Estimates from a network trained on simulations:

We ran ML-HSE on CaGeO2 in Pna21 and found that its electronic part of the relative permittivity (ε_el) is 3.86. We ran ML-r2SCAN+rVV10 with HSE06 band edges on a hexagonal InN(10-10)/InSe(0001) [P63/mmc] heterostructure, coincidence cell 2 and found that its barrier height for holes going from InN to InSe is 0.08 eV. We ran ML-r²SCAN on the interface between crystalline Mo3TiC4 and amorphous ZrO2 (remark: a learned potential made the glass) and found that its ideal work of separation with unrelaxed surfaces is 1.43 J/m2. We ran ML-r²SCAN on Ba4CrGeS8 in Pmc21 and found that its predicted band-gap energy is 0.96 eV. We ran ML-r²SCAN on the (010) face of LaNiSn2 in Cmcm and found that its E_surf is 1.05 J/m2. When monolayer ZrS2 on Y(0001) is calculated with ML-r2SCAN+rVV10 with HSE06 band edges (remark: this method failed a lab check), the n-type Schottky barrier is 0.44 eV. When K2TlUBr6 in C2/m is calculated with ML-r2SCAN+U, the hole effective mass m_p* is 26.1 mₑ. When Tl2ZrTe3 in C2/m is calculated with ML-r²SCAN, the clamped-ion permittivity ε_∞ computed with the r2SCAN functional is 13.9. When Sr2AlCu4SiGe2 in Cmcm is calculated with ML-r²SCAN, the predicted band-gap energy is 0.00 eV. When the (10-11) face of Ba3Al2TeO8 in P-3m1 (from the bulk band edges) is calculated with ML-HSE, the valence band maximum below the vacuum level is 4.08 eV. When non-crystalline 76.3GeO2–16.1TiO2–7.5Al2O3 (mol%) is calculated with an ML model of a learned potential, the density is 3.26 g cm⁻³. When the (21-34) face of Y3ScS6 in R-3 is calculated with ML-r2SCAN+rVV10, the valence band maximum below the vacuum level is 5.57 eV. When amorphous Ti86Bi14 oxide is calculated with ML-r2SCAN with HSE06's shift (remark: a learned potential made the glass; this method failed a lab check), the predicted Tauc band gap is 3.80 eV. When a tetragonal NaMgAs(101)/orthorhombic SrHfO3(010) heterostructure is calculated with ML-r2SCAN+rVV10 with HSE06 band edges, the barrier height for holes going from NaMgAs to SrHfO3 is 3.26 eV. When the (101) surface of CsCa3HfNbO8 in P21 (from the bulk band edges) is calculated with ML-r²SCAN, the valence band maximum below the vacuum level is 4.87 eV. When a monoclinic ScAl3N4(010) [wurtzite (11-20)]/cubic AlP(111)B heterostructure, coincidence cell 3 is calculated with ML-r2SCAN+rVV10 with HSE06 band edges, the barrier height for holes going from ScAl3N4 to AlP is -1.05 eV. We ran ML-r²SCAN on La6Cu5Al in Cmmm and found that its bulk modulus B is 55 GPa. We ran ML-GGA-PBEsol on CoNi2CuN in C2/m and found that its ΔE_f is -0.04 eV per atom. We ran ML-r²SCAN on Co2MoGe4 in I4/mmm and found that its plasma frequency is 3.64 eV. We ran ML-PBEsol+U on MoTeO6 in C2/c and found that its static dielectric constant κ is 33.3. We ran ML-r²SCAN on the interface between crystalline Ni3Ta and amorphous Al2O3 (remark: a learned potential made the glass; this method failed a lab check) and found that its effective workfunction Φ_eff is 4.33 eV. When non-crystalline 26.7Al2O3–52.1SrO–10.3Ta2O5–11SiO2 (mol%) is calculated with an ML model of a learned potential, the density is 4.38 g cm⁻³. We ran ML-r²SCAN on the ZrPt3/4H-SiC(0001) contact and found that its interfacial energy per unit area (γ_int) is 1.25 J/m2. We ran ML-r²SCAN on ErBiTl in P63mc and found that its bulk resistivity at room temperature is 62 micro-ohm cm. When non-crystalline 35MgO–33TiO2–32SiO2 (mol%) is calculated with ML-HSE (remark: a learned potential made the glass), the predicted gap with tail states is 4.42 eV. We ran ML-HSE06+SOC on the In0.125Al0.5625Ga0.3125N/AlxGa1−xN (x = 0.5) interface on a (10−10) GaN substrate (remark: this method failed a lab check) and found that its barrier height for holes going from In0.125Al0.5625Ga0.3125N to Al0.5Ga0.5N is 0.04 eV. We ran ML-r2SCAN+rVV10 with HSE06 band edges on Pnma Ca2Si(100) on Pnma YCrO3(001) and found that its barrier height for holes going from Ca2Si to YCrO3 is 2.82 eV. When V(110) on VN(110) (rock salt structure) is calculated with ML-r2SCAN+rVV10 (remark: this method failed a lab check), the interfacial work of separation is 5.16 J/m2. When the a-SiO2/a-HfO2 interface with P–Sr oxide interlayer (cation ratio 50:50) is calculated with ML-r²SCAN (remark: a learned potential made the glass; this method failed a lab check; the HfO2 is largely crystalline), the Vth change is -0.692 V. We ran ML-r2SCAN+rVV10 on the (0001) face of Ir2Si3S3 in R-3 and found that its valence band maximum below the vacuum level is 5.59 eV. We ran ML-r2SCAN+rVV10 with HSE06 band edges on Be(0001) on a BaSO4(001) substrate and found that its n-type Schottky barrier is 4.63 eV. We ran ML-r2SCAN+rVV10 with HSE06 band edges on monolayer PdS2 on ZrC(100) (remark: this method failed a lab check) and found that its n-type Schottky barrier is 0.53 eV.